Estimated by a model fitted to DFT

Within ML-estimated HSE06 hybrid DFT, Cu on Si's site next to a vacancy of Si in HfSiO4 [I41/amd] (remark: shallow levels aren't counted) is found to have a charge-state transition level (2−/−) referenced to the VBM of 2.55 eV.

A manganese–germanium defect pair (Mn_Ga–Ge_Ga) in GaN was studied in ML-HSE06 hybrid DFT, where its binding energy (Fermi energy at the conduction band edge, positive = bound) equals 0.52 eV.

Within ML-estimated r2SCAN meta-GGA, migration of the silver interstitial in tetragonal ZrO2 [P42/nmc, no. 137] (q=0) is found to have a migration barrier of 1.38 eV.

A manganese–copper defect pair (Mn_i–Cu_i) in hexagonal La2O3 was studied in ML-HSE06 hybrid DFT, where its binding energy (Cu_i[2+] + Mn_i[3+] -> (Cu_i–Mn_i)[5+], positive = bound) equals -0.51 eV.

Within estimated HSE06 hybrid DFT, a lithium–bismuth defect pair (Li_i–Bi_Si) in zinc-blende SiGe (an ordered alloy) is found to have a binding energy (neutral pair from neutral constituents, positive = bound) of 0.69 eV.

Within ML-predicted HSE06 hybrid DFT, migration of the bismuth interstitial in orthorhombic YF3 [Pnma, no. 62] (q=+5) is found to have a migration barrier of 2.47 eV.

Within surrogate r2SCAN meta-GGA, Si migration by the vacancy mechanism in Ge [Fd-3m] (diamond-cubic, on Ge's site, paired with a vacancy of Ge, charge 0) is found to have a migration barrier of 0.95 eV.

Within ML-predicted HSE06 hybrid DFT, a hydrogen–hafnium defect pair (H_i–Hf_Si) in sinoite (Si2N2O) is found to have a binding energy (Hf_Si[0] + H_i[+] -> (Hf_Si–H_i)[+], positive = bound) of 0.48 eV.

A fluorine–niobium defect pair (F_i–Nb_W) in 2H-WSe2 was studied in ML-HSE06 hybrid DFT, where its binding energy (Fermi energy at the conduction band edge, positive = bound) equals -0.34 eV.

A lithium–gallium defect pair (Li_i–Ga_C) in 4H-SiC [P63mc, no. 186] was studied in ML-HSE06 hybrid DFT, where its binding energy (Ga_C[+] + Li_i[+] -> (Ga_C–Li_i)[2+], positive = bound) equals 0.24 eV.

Within ML-predicted HSE06 hybrid DFT, an indium–iron defect pair (In_Hf–Fe_Hf) in ferroelectric orthorhombic HfO2 is found to have a binding energy (neutral pair from neutral constituents, positive = bound) of 0.59 eV.

Within ML-predicted HSE06 hybrid DFT, a beryllium–oxygen defect pair (Be_i–O_P) in InP is found to have a binding energy (Fermi energy at the conduction band edge, positive = bound) of 1.33 eV.